Ge<sub>0.5</sub>Si<sub>0.5</sub>–Ga<sub>0.6875</sub>Al<sub>0.3125</sub>As heterointerface on a (110) Si substrate
functional: ML-HSE06+SOC
remark: this method failed a lab check
conduction-band edge of Al<sub>0.3125</sub>Ga<sub>0.6875</sub>As above that of Si<sub>0.5</sub>Ge<sub>0.5</sub>: 0.2 eV

Hg0.3125Cd0.6875Se0.375Te0.625/MgSe0.0625Te0.9375 on CdTe(001)
functional: ML-HSE06+SOC
remark: this method failed a lab check
conduction-band edge of MgSe<sub>0.0625</sub>Te<sub>0.9375</sub> above that of Hg<sub>0.3125</sub>Cd<sub>0.6875</sub>Se<sub>0.375</sub>Te<sub>0.625</sub>: 1.6 eV

GaAs–AlSb<sub>0.1875</sub>P<sub>0.8125</sub> heterointerface on a (001) In<sub>0.75</sub>Ga<sub>0.25</sub>As substrate
functional: ML-HSE06+SOC
remark: this method failed a lab check
conduction-band edge of AlP<sub>0.8125</sub>Sb<sub>0.1875</sub> above that of GaAs: 0.2 eV

InP<sub>0.8125</sub>As<sub>0.1875</sub>–In<sub>0.0625</sub>Al<sub>0.9375</sub>As<sub>0.5625</sub>Sb<sub>0.4375</sub> heterointerface on a (001) InP substrate
functional: ML-HSE06+SOC
remark: this method failed a lab check
conduction-band edge of In<sub>0.0625</sub>Al<sub>0.9375</sub>As<sub>0.5625</sub>Sb<sub>0.4375</sub> above that of InAs<sub>0.1875</sub>P<sub>0.8125</sub>: 0.7 eV

In<sub>0.3125</sub>Al<sub>0.5</sub>Ga<sub>0.1875</sub>As–MgTe heterointerface on a (001) Zn<sub>0.03</sub>Cd<sub>0.97</sub>S substrate
functional: ML-HSE06+SOC
remark: this method failed a lab check
conduction-band edge of MgTe above that of In<sub>0.3125</sub>Al<sub>0.5</sub>Ga<sub>0.1875</sub>As: 0.6 eV

Hg0.3125Zn0.6875Se/GaSb on In0.4375Ga0.5625As(001)
functional: ML-HSE06+SOC
remark: this method failed a lab check
conduction-band edge of GaSb above that of Hg<sub>0.3125</sub>Zn<sub>0.6875</sub>Se: 0.8 eV

In0.25Ga0.75As0.3125Sb0.6875/GaSb on In0.5Al0.5As(001)
functional: ML-HSE06+SOC
remark: this method failed a lab check
conduction-band edge of GaSb above that of In<sub>0.25</sub>Ga<sub>0.75</sub>As<sub>0.3125</sub>Sb<sub>0.6875</sub>: 0.4 eV

Ge–In<sub>0.4375</sub>Al<sub>0.5625</sub>As<sub>0.375</sub>P<sub>0.625</sub> heterointerface on a (110) Ge substrate
functional: ML-HSE06+SOC
remark: this method failed a lab check
conduction-band edge of In<sub>0.4375</sub>Al<sub>0.5625</sub>As<sub>0.375</sub>P<sub>0.625</sub> above that of Ge: 0.1 eV